Predictions of a model fitted to DFT for known or invented materials (not simulated directly)

When Ag9 Au17 Ca1 [Imm2, no. 44] is calculated with ML-DFT (r2SCAN), the interband ε2 (2 eV) is 4.83.
When Sr2Zn9Ga5Ni5 [P4/mmm] is calculated with ML-DFT (r2SCAN), the interband ε2 (2 eV) is 19.5.
We ran ML-DFT (r2SCAN) on Hf3Fe2Cu12Ni4 [Pnma] and found that its interband ε2 (2 eV) is 22.4.
When Co4 Hf1 Si2 Zr1 [P6̄m2, no. 187] is calculated with ML-DFT (r2SCAN), the interband ε2 (2 eV) is 19.3.
We ran ML-DFT (r2SCAN) on Ge1 Sc2 Sr2 Ti4 Zn13 Zr6 [C2/m, no. 12] and found that its interband ε2 (2 eV) is 21.5.
When Sr4Al3Ga [Pmm2] is calculated with ML-DFT (r2SCAN), the interband ε2 (2 eV) is 11.6.
When Ba9 Ga3 Ir6 Si3 Sn2 [Pm, no. 6] is calculated with ML-r²SCAN+rVV10, the interband ε2 (2 eV) is 13.1.
When Fe1 Ni2 Rh1 Si2 [P4̄m2, no. 115] is calculated with ML-DFT (r2SCAN), the interband ε2 (2 eV) is 20.2.
We ran ML-DFT (r2SCAN) on MgPt2GaAl [P4/nmm] and found that its interband ε2 (2 eV) is 14.5.
We ran ML-DFT (r2SCAN) on Pr1 Rh1 Si2 [Cmcm, no. 63] and found that its interband ε2 (2 eV) is 12.6.
We ran ML-DFT (r2SCAN) on Pt1 Si3 Y1 [I4mm, no. 107] and found that its interband ε2 (2 eV) is 25.9.
When Sb1 Te8 W3 [R3̄m, no. 166] is calculated with ML-r²SCAN+rVV10, the interband ε2 (2 eV) is 9.0.
We ran ML-DFT (r2SCAN) on As1 In1 Sc4 Te2 [P2/m, no. 10] and found that its interband ε2 (2 eV) is 10.5.
When Ir2 Mg2 Sb1 [Immm, no. 71] is calculated with ML-DFT (r2SCAN), the interband ε2 (2 eV) is 11.0.
We ran ML-DFT (r2SCAN) on Cu3 In6 Rh8 Sc12 [R3̄m, no. 166] and found that its interband ε2 (2 eV) is 14.3.
When YCrSb2 [Cm] is calculated with ML-r²SCAN+rVV10, the interband ε2 (2 eV) is 16.4.
When La3 Si2 Zn2 [C2/m, no. 12] is calculated with ML-DFT (r2SCAN), the interband ε2 (2 eV) is 18.7.
We ran ML-DFT (r2SCAN) on Al1 La1 Si2 [P3̄m1, no. 164] and found that its interband ε2 (2 eV) is 16.4.
We ran ML-DFT (r2SCAN) on Ti2 Zn1 Zr3 [P4/mmm, no. 123] and found that its interband ε2 (2 eV) is 20.0.
We ran ML-DFT (r2SCAN) on TiCr14 [P42/mnm] and found that its interband ε2 (2 eV) is 27.8.
When Hf3 Mn3 P2 [Fm3̄m, no. 225] is calculated with ML-DFT (r2SCAN), the interband ε2 (2 eV) is 22.0.
We ran ML-DFT (r2SCAN) on Ta8 V3 [C2/m, no. 12] and found that its interband ε2 (2 eV) is 17.3.
We ran ML-DFT (r2SCAN) on Al1 Bi5 Ga2 Lu4 [P4̄2m, no. 111] and found that its interband ε2 (2 eV) is 19.8.
When Mg15NbAlSnRu [R3m] is calculated with ML-DFT (r2SCAN), the interband ε2 (2 eV) is 27.7.